Estimated by a model fitted to DFT

half-Heusler VFeSb(110)/tetragonal K2MgH4(001) was studied in estimated r2SCAN+rVV10, where its work of separation equals 0.8 J m⁻².

hexagonal ZrB2(11-20)/cubic CoAl(100) was studied in estimated r2SCAN+rVV10, where its work of separation equals 5.5 J m⁻².

Within estimated r2SCAN+rVV10, I41/amd Mo2N(001) on F-43m CdSe(100) (remark: this method failed a lab check: work of separation) is found to have a work of separation of 1.88 J m⁻².

tetragonal Ir3Si(001)/c-BN(110) was studied in estimated r2SCAN+rVV10 (remark: this method failed a lab check: work of separation), where its work of separation equals 2.2 J m⁻².

tetragonal KInTe2(110)/hexagonal SrCuAs(10-12) was studied in estimated r2SCAN+rVV10, where its work of separation equals 0.96 J m⁻².

P-3m1 PtTe2(0001) on Fm-3m LaMg3(111) was studied in estimated r2SCAN+rVV10, where its work of separation equals 1.53 J m⁻².

CeO2(111) with a Ba(110) overlayer was studied in estimated r2SCAN+rVV10 (remark: this method failed a lab check: a work of adhesion's change between two substrates), where its work of separation equals 2.04 J m⁻².

Within estimated r2SCAN+rVV10, Cmcm Zr3AlN(001) on Fm-3m NbN(100) is found to have a work of separation of 2.75 J m⁻².

Within estimated r2SCAN+rVV10, orthorhombic ZrGe2(010)/cubic GaP(110) (remark: this method failed a lab check: work of separation) is found to have a work of separation of 1.86 J m⁻².

hexagonal Zr(0001)/cubic VN(100) was studied in estimated r2SCAN+rVV10, where its work of separation equals 3.59 J m⁻².

Within estimated r2SCAN+rVV10, bcc W(110)/monoclinic XeF3(11-1) (remark: this method failed a lab check: work of separation) is found to have a work of separation of 5.06 J m⁻².

Within estimated r2SCAN+rVV10, cubic Sr3SnO(100)/WC-type MoP(10-10) is found to have a work of separation of 2.19 J m⁻².

Within estimated r2SCAN+rVV10, monoclinic Lu2WO6(100)/HfO2(011) [Pbca] is found to have a work of separation of 2.11 J m⁻².

Within estimated r2SCAN+rVV10, trigonal SrMg2As2(0001)/rhombohedral Sr2NI(11-20) is found to have a work of separation of 0.86 J m⁻².

hexagonal WC(10-10)/trigonal ZrTe2(0001) was studied in estimated r2SCAN+rVV10, where its work of separation equals 0.46 J m⁻².

Within estimated r2SCAN+rVV10, cubic YSe(100)/rhombohedral NiCl2(0001) (remark: this method failed a lab check: work of separation) is found to have a work of separation of 0.39 J m⁻².

Within estimated r2SCAN+rVV10, cubic KMgF3(110)/monoclinic LaTaO4(001) is found to have a work of separation of 1.07 J m⁻².

tetragonal Ta2Si(112)/palmierite-type Ba3V2O8(0001) was studied in estimated r2SCAN+rVV10 (remark: this method failed a lab check: work of separation), where its work of separation equals 1.08 J m⁻².

Within estimated r2SCAN+rVV10, Si-ended W5Si3(110) with a Cr(110) overlayer (remark: this method has passed no lab check, and failed one on pairs that react) is found to have a work of separation of 3.62 J m⁻².

orthorhombic FeB(001)/cubic GaN(100) was studied in estimated r2SCAN+rVV10 (remark: this method failed a lab check: work of separation), where its work of separation equals 3.84 J m⁻².

Fm-3m TaC(100) on P42/mnm SnO2(100) was studied in estimated r2SCAN+rVV10 (remark: this method failed a lab check: work of separation), where its work of separation equals 1.82 J m⁻².

Fm-3m PtSn2(110) on Cmcm La3TaO7(001) was studied in estimated r2SCAN+rVV10 (remark: this method failed a lab check: work of separation), where its work of separation equals 0.77 J m⁻².

Co(0001) on Zr-ended SrZrO3(010) (orthorhombic perovskite structure) was studied in estimated r2SCAN+rVV10 (remark: this method failed a lab check: a work of adhesion's change between two substrates), where its work of separation equals 1.55 J m⁻².

Fm-3m YSe(100) on P6222 NbGe2(10-10) was studied in estimated r2SCAN+rVV10, where its work of separation equals 1.86 J m⁻².

P-4m2 Ga2AsP(001) [zincblende (100)] on P63mc PbI2(0001) was studied in estimated r2SCAN+rVV10, where its work of separation equals 0.23 J m⁻².

Within estimated r2SCAN+rVV10, I4/mmm TiGa3(112) on Fd-3m LuIr2(110) is found to have a work of separation of 3.88 J m⁻².

Within estimated r2SCAN+rVV10, rock-salt LiF(100)/defect chalcopyrite ZnIn2Se4(100) is found to have a work of separation of 0.13 J m⁻².

hexagonal PdTe(10-11)/orthorhombic MoO3(100) was studied in estimated r2SCAN+rVV10 (remark: this method failed a lab check: work of separation), where its work of separation equals 0.41 J m⁻².

cubic RhSi(100)/cubic BAs(100) was studied in estimated r2SCAN+rVV10 (remark: this method failed a lab check: work of separation), where its work of separation equals 1.84 J m⁻².

Within estimated r2SCAN+rVV10, Pm-3m ZrIr3(111) on P212121 Rb2S5(001) (remark: this method failed a lab check: work of separation) is found to have a work of separation of 2.07 J m⁻².

trigonal SrMg2As2(0001)/hexagonal Si3N4(10-10) was studied in estimated r2SCAN+rVV10, where its work of separation equals 2.09 J m⁻².

L12 Ni3Si(110)/tetragonal AgInSe2(110) was studied in estimated r2SCAN+rVV10 (remark: this method failed a lab check: work of separation), where its work of separation equals 2.2 J m⁻².